Estimated by a model fitted to DFT

estimated HSE06 gives the Sn_Si–Zr_Si complex in β-Si3N4 (space group P63/m) a binding energy for neutral pair from neutral constituents (> 0 is attractive) of -0.09 eV. surrogate HSE06 gives Cl on N's site next to Se on N's site in wurtzite AlN (space group P63mc) a binding energy for Cl_N⁰ + Se_N⁰ ⇌ (Cl_N-Se_N)⁰ (> 0 is attractive) of 0.42 eV. surrogate HSE06 predicts that the Be–vacancy pair moving on the Sc sublattice in bixbyite Sc2O3 (q=-4) has a migration barrier of 1.93 eV. ML-predicted HSE06 predicts that Li on Cu's site next to interstitial Mn in Cu2O (space group Pn-3m) (remark: shallow levels aren't counted) has a (+/0) charge transition level above the VBM of 1.52 eV. ML-predicted HSE06 predicts that the Sc_B–K_i complex in BN (space group F-43m) (remark: shallow levels aren't counted) has a (+/-) charge transition level above the VBM of 5.63 eV. estimated HSE06 predicts that interstitial Fe next to interstitial N in HfO2 (space group Pca21) (remark: shallow levels aren't counted) has a (4+/3+) charge transition level above the VBM of 1.47 eV. ML-estimated HSE06 gives the Ga_Hf–Ge_Hf complex in ordered Hf0.5Zr0.5O2 (space group Pc) (modeled as an ordered alloy) (remark: shallow levels aren't counted) a (+/0) charge transition level below the CBM of 4.88 eV. ML-predicted r²SCAN predicts that In migration by the interstitial mechanism in ZnO (space group P63mc) (wurtzite, charge +3) has a migration barrier of 1.13 eV.